Task: estimate the ML-r2SCAN+rVV10 result for Ga2AsP(100) (P-4m2) [zincblende (110)] on top of SiC(110) (F-43m) (remark: this method failed a lab check).
Answer: work of separation 2.19 J/m²

Q: What does ML-r2SCAN+rVV10 with HSE06 band edges give for LiBr(100) (Fm-3m) grown on ScNiSb(110) (F-43m), fit 2?
A: The valence band lineup (film measured from the substrate) is -4.22 eV.